Output of a DFT surrogate for materials that may not exist.

Cu3V2Rh4 in C2/m was studied in ML-r²SCAN, where its bulk modulus equals 219 GPa.

PtTe₂ in contact with diamond (110) was studied in ML-r²SCAN with HSE06 band edges (remark: this method failed a lab check), where its electron barrier equals 3.9 eV.

Within ML-r²SCAN+rVV10, tetragonal BiMg₂K₂Sb in No. 99 is found to have an electron effective mass of 0.16 electron masses.

Within ML-r²SCAN with HSE06 band edges, a Cl-on-O substitution in tetragonal Cd₅OS₄ in No. 119 (under the most favorable growth conditions for the defect) (remark: further charges may be stable) is found to have a formation energy with Fermi level in mid gap of -0.8 eV.